Learned estimates of DFT results (not simulated directly).

We ran ML-r2SCAN+U on the lanthanum copper oxide La₂Cu₃O₆ in P6/mmm and found that its shear modulus G is 34.1 GPa.

When TaNi3 on InGaAs2(001) is calculated with ML-r²SCAN, the interface energy E_int is 1.04 J/m².

When the InGaAs₂(001)–Ta₅Si₃ interface is calculated with ML-r²SCAN, the interface energy E_int is 1.19 J/m².

We ran ML-r²SCAN on C₄Hf₅N in R3̄m and found that its predicted energy gap is 0.00 eV.

We ran ML-r²SCAN on a-SiAlYOxNy (Si:Al:Y = 45:29:26, O:N = 74:26) (remark: a learned potential made the glass) and found that its E_form is -2.68 eV atom⁻¹.

When Cu_Zn in zinc indium gallium oxide Zn₃InGaO₆ in R3m is calculated with ML-DD-RSH-CAM (remark: further charges may be stable), the (+/0) thermodynamic transition level above the valence band edge is 1.59 eV.

When paired Sn-on-Ni and Ni-on-Sn antisites in Th-Ni-Sn compound Th₃Ni₃Sn₄ in I4̄3d (charge: 0) is calculated with ML-r²SCAN, the defect formation energy E_form of a closely spaced antisite pair is 2.58 eV.

We ran ML-r²SCAN on YbHf3Rh2 in Pmc21 and found that its plasma energy is 2.28 eV.

When HgZn3Te4 in I-42m is calculated with ML-r2SCAN+rVV10, the m_h is 0.49 m_0.

When F-43m ZnSe(110) on I4/mmm Ba2ZnN2(110), fit 3 is calculated with ML-r2SCAN+rVV10 with HSE06 band edges, the valence band offset of ZnSe with respect to Ba₂ZnN₂ is -0.37 eV.

When Ni2MnPd in P1 is calculated with ML-PBEsol, the shear modulus G is 77 GPa.

When CuMgO₁₂P₄ in P4₂/m is calculated with ML-HSE06, the high-frequency relative permittivity is 2.50.